Estimates from a network trained on simulations for possibly hypothetical materials.

Compound	Symmetry	Case	Method	Remark	Result
Ga3Th9Pr3K2 (011) surface	Imma, no. 74	-	ML-PBEsol	-	surface energy 0.77 J/m²
K on SiGe(001)	-	-	ML-r²SCAN with HSE06 band edges	this method failed a lab check	electron barrier 0.86 eV
SrNaB3O6	P1, no. 1	-	ML-r2SCAN	-	energy of formation -2.73 eV per atom
O-terminated diamond (001) covered by VRh3	-	-	ML-r²SCAN with HSE06 band edges	this method failed a lab check	electron barrier 3.26 eV
CoNiGe	Pnma	(101) surface	ML-r2SCAN	-	work function 4.67 eV
Mg3PbMo6O16	R-3m	-	ML-r2SCAN	-	shear modulus 68 GPa
BaB2Se4	Cccm, no. 66	H in an interstitial position	ML-r²SCAN+rVV10 with HSE06 band edges	further charges may be stable	transition level above valence band (0/-1) 1.28 eV
Bi2Mg5Sb8	I4_122, no. 98	-	ML-r²SCAN+rVV10	-	hole mass 0.51 m_e
Al3W	I4/mmm, no. 139	neutral Al vacancy, Al-rich	ML-r2SCAN	-	defect formation energy 2.04 eV
Zn0.5625Cd0.0625Mg0.375S0.125Te0.875/In0.4375Ga0.5625Sb on GaSb(001)	-	-	ML-HSE06+SOC	this method failed a lab check	hole barrier from the first layer into the second -1.18 eV
Al0.46Si0.45Ti0.09O1.118N0.435 glass	-	-	ML-r2SCAN	a learned potential made the glass	predicted gap with tail states 2.25 eV
Ca19Ag8N7	Fm-3m	(111) surface	ML-r2SCAN	-	surface energy 0.66 J/m²
PdGd2O4	I4/mmm, no. 139	-	ML-r2SCAN	-	shear modulus 60 GPa
RbGaO2	Ima2	-	ML-r2SCAN	-	mean lattice thermal conductivity with one isotope of each element at 300 K by the Boltzmann equation in r2SCAN 1.87 W/(m K)
Sr3P2O8 (0001)/SiO2 (110) [I-42d] heterostructure	-	-	ML-r²SCAN+rVV10 with HSE06 band edges	-	valence offset (film less substrate) 2.16 eV
MoVLiO6	R3, no. 146	-	ML-r²SCAN+rVV10	-	mean electron mass 4.3 electron masses